# Surrogate-model predictions for real and hypothetical materials (not calculations)

When chalcopyrite magnesium germanium phosphide (110) deposited on cubic strontium sulfide (100) is calculated with ML-r²SCAN+rVV10 with HSE06 band edges, the valence band step from SrS to MgGeP₂ is 0.93 eV. When P41212 TeO2(101) on Pna21 CdP2(100), fit 2 is calculated with ML-r²SCAN+rVV10 with HSE06 band edges, the valence band step from CdP₂ to TeO₂ is -2.06 eV. When rhombohedral MgAl₂Se₄(0001) deposited on tetragonal strontium orthotitanate (001) is calculated with ML-r²SCAN+rVV10 with HSE06 band edges, the valence band step from Sr₂TiO₄ to MgAl₂Se₄ is -0.29 eV. When trigonal bismuth phosphate (101̄0) deposited on orthorhombic molybdenum trioxide (100) is calculated with ML-r²SCAN+rVV10 with HSE06 band edges, the valence band step from MoO₃ to BiPO₄ is 0.99 eV. When ferroelectric orthorhombic hafnium oxide (100) deposited on monoclinic gallium oxide (100) is calculated with ML-r²SCAN+rVV10 with HSE06 band edges, the valence band step from Ga₂O₃ to HfO₂ is -0.16 eV. When orthorhombic Na₂PtO₂(011) deposited on rhombohedral Ca₂Pt₃O₈(0001) is calculated with ML-r²SCAN+rVV10 with HSE06 band edges, the valence band step from Ca₂Pt₃O₈ to Na₂PtO₂ is 0.78 eV. When tetragonal BST50(100) [perovskite (110)] deposited on hafnium oxide (011) (Pbca) is calculated with ML-r²SCAN+rVV10 with HSE06 band edges, the valence band step from HfO₂ to BaSrTi₂O₆ is 0.35 eV. We ran ML-r²SCAN+rVV10 with HSE06 band edges on orthorhombic silver thiophosphate (010) deposited on cubic strontium titanate (110) and found that its valence band step from SrTiO₃ to Ag₃PS₄ is 1.40 eV. We ran ML-r²SCAN+rVV10 with HSE06 band edges on α-Mg₃Sb₂(0001) deposited on cubic xenon(100) and found that its valence band step from Xe to Mg₃Sb₂ is 4.95 eV. We ran ML-r²SCAN+rVV10 with HSE06 band edges on tetragonal calcium molybdate (001) deposited on hexagonal boron nitride (0001) and found that its valence band step from BN to CaMoO₄ is -1.81 eV. When perovskite SrBiO₃(101̄) deposited on orthorhombic La₂TiO₅(100), lattice match 2 is calculated with ML-r²SCAN+rVV10 with HSE06 band edges, the valence band step from La₂TiO₅ to SrBiO₃ is 1.54 eV. We ran ML-r²SCAN+rVV10 with HSE06 band edges on tetragonal tin monoxide (001) deposited on half-Heusler HoNiSb(110), lattice match 3 (remark: 4f levels left out) and found that its valence band step from HoNiSb to SnO is -0.15 eV. We ran ML-r²SCAN+rVV10 with HSE06 band edges on cubic potassium bromide (100) deposited on rhombohedral AgScO₂(0001) and found that its valence band step from AgScO₂ to KBr is -2.12 eV. When Ruddlesden-Popper Ba₂ZrS₄(001) deposited on tetragonal CdZnTe₂(100) [zincblende (110)] is calculated with ML-r²SCAN+rVV10 with HSE06 band edges, the valence band step from CdZnTe₂ to Ba₂ZrS₄ is -0.97 eV. We ran ML-r²SCAN+rVV10 with HSE06 band edges on rhombohedral Bi₂Te₂Se(0001) deposited on tetragonal Ba₃In₂O₆(001) and found that its valence band step from Ba₃In₂O₆ to Bi₂Te₂Se is 0.17 eV. We ran ML-r²SCAN+rVV10 with HSE06 band edges on tetragonal iron(II) fluoride (001) deposited on cubic neodymium aluminate (100) (remark: 4f levels left out) and found that its valence band step from NdAlO₃ to FeF₂ is 1.65 eV. We ran ML-r²SCAN+rVV10 with HSE06 band edges on hexagonal calcium monophosphide (101̄0) deposited on chalcopyrite silver aluminum telluride (110) and found that its valence band step from AgAlTe₂ to CaP is 0.54 eV. When anti-Ruddlesden-Popper Ca₄P₂O(001) deposited on cuprite cuprous oxide (110) is calculated with ML-r²SCAN+rVV10 with HSE06 band edges, the valence band step from Cu₂O to Ca₄P₂O is 0.57 eV. We ran ML-r²SCAN+rVV10 with HSE06 band edges on Im-3 IrP3(110) on P-4m2 InGaAs2(100) [zincblende (110)] and found that its valence band step from InGaAs₂ to IrP₃ is 0.95 eV. We ran ML-r²SCAN+rVV10 with HSE06 band edges on tetragonal Zr₃GeO₈(101) deposited on orthorhombic tantalum(V) nitride (001) and found that its valence band step from Ta₃N₅ to Zr₃GeO₈ is -2.03 eV. When 4H-CdBr₂(0001) [4H polytype] deposited on hexagonal calcium monophosphide (101̄0) is calculated with ML-r²SCAN+rVV10 with HSE06 band edges, the valence band step from CaP to CdBr₂ is -3.67 eV. We ran ML-r²SCAN+rVV10 with HSE06 band edges on cubic gallium arsenide (110) deposited on tetragonal BST50(110) [perovskite (100)] and found that its valence band step from BaSrTi₂O₆ to GaAs is 2.63 eV. When cubic gallium nitride (110) deposited on monoclinic indium germanate (111), lattice match 2 is calculated with ML-r²SCAN+rVV10 with HSE06 band edges, the valence band step from In₂Ge₂O₇ to GaN is 1.73 eV. When layered lithium niobite (0001) deposited on Ba₃BN₃(110) (P4/mmm) is calculated with ML-r²SCAN+rVV10 with HSE06 band edges, the valence band step from Ba₃BN₃ to LiNbO₂ is 0.32 eV.